Machine-learning estimates, not calculations

fcc Co(111)/RbPrSe2(10-11); ML-r2SCAN+rVV10 (remark: this method failed a lab check: work of separation); work of separation 0.96 J m-2
MnPt(001)/TaIr3(111); ML-r2SCAN+rVV10; work of separation 4.75 J m-2